Machine-learning estimates, not calculations

formula & symmetry & system & functional & remark & result \\
\hline
aluminium oxide (Al2O3) & C2/m, #12 & diffusion of interstitial tungsten, θ-phase, 6+ charge state & ML-HSE06 & - & migration barrier 2.76 eV \\
zirconium oxide (ZrO2) & P21/c, #14 & diffusion of interstitial rhenium, monoclinic, 3+ charge state & ML-estimated r2SCAN & - & migration barrier 2.93 eV \\
trisilicon tetranitride (Si3N4) & P63/m, #176 & diffusion of interstitial lanthanum, β-phase, 1+ charge state & ML-predicted r2SCAN & - & migration barrier 0.37 eV \\
HfO2 & Pca21 & N migration by the vacancy mechanism, polar orthorhombic, on O's site, paired with a vacancy of O, charge +3 & estimated r2SCAN & - & migration barrier 1.06 eV \\
zinc-blende InP & F-43m & Ag on In's site next to Cu on In's site & ML-estimated HSE06 & shallow levels aren't counted & charge-state transition level (0/-1) under the CBM 1.05 eV \\
diamond (carbon) & - & sodium–hydrogen defect pair (Na_i–H_i) & ML-HSE06 & shallow levels aren't counted & charge-state transition level (+1/0) referenced to the VBM 2.27 eV \\
SiC & F-43m & P migration by the interstitial mechanism, 3C, charge -1 & ML-r2SCAN & - & migration barrier 1.61 eV \\
diamond cubic elemental silicon & Fd-3m, #227 & palladium–indium defect pair (Pd_Si–In_Si) & estimated HSE06 & shallow levels aren't counted & charge-state transition level (0/-1) referenced to the VBM 0.76 eV \\
InGaZnO4 & P2/m & Al on Zn's site next to Re on Ga's site, an ordered alloy & ML-HSE06 & shallow levels aren't counted & charge-state transition level (+3/+2) referenced to the VBM 1.99 eV \\
wurtzite gallium(III) nitride & - & selenium–copper defect pair (Se_N–Cu_Ga) & ML-estimated HSE06 & shallow levels aren't counted & charge-state transition level (+1/0) referenced to the VBM 0.19 eV \\
wurtzite ZnO & P63mc & Ag on Zn's site next to Cu on Zn's site & surrogate HSE06 & - & complex binding energy (energy released on pairing) for (Ag_Zn–Cu_Zn)^{-1} formed from Ag_Zn^{-1} + Cu_Zn^{0} 0.19 eV \\
hexagonal lanthanum(III) oxide & P-3m1, #164 & iron–cadmium defect pair (Fe_i–Cd_La) & ML-HSE06 & shallow levels aren't counted & charge-state transition level (+1/0) referenced to the VBM 2.74 eV \\
zinc-blende SiGe & - & nitrogen–hydrogen defect pair (N_i–H_i), ordered mixed crystal & ML-predicted HSE06 & - & complex binding energy (energy released on pairing) for neutral defects 2.23 eV \\